Estimated by a model fitted to DFT

[surrogate HSE06] HfO2 [Pca21], Cr_i interstitial beside silicon at an oxygen site (remark: shallow levels aren't counted): E(-1/-2) − E_VBM = 4.36 eV
[surrogate HSE06] wurtzite AlN, Ge atom occupying an Al site paired with interstitial Mn: binding energy of the 0 complex = 1.12 eV
[ML-HSE06] 4H-SiC, tellurium at a carbon site beside tin on the carbon site: Fermi-level-dependent binding energy at mid-gap = -0.16 eV
[ML-predicted HSE06] α-Al2O3 [R-3c], 1NN complex of Al at a site normally held by O with La on the Al sublattice: binding energy for all-neutral constituents = 1.09 eV
[surrogate r2SCAN] ZrO2, interstitial Hf atom in the +4 charge state, tetragonal: migration barrier = 2.4 eV
[ML-predicted HSE06] h-BN [P63/mmc], B at a N site next to Br substituting for N: fixed-charge binding energy (q = +1) = 2.43 eV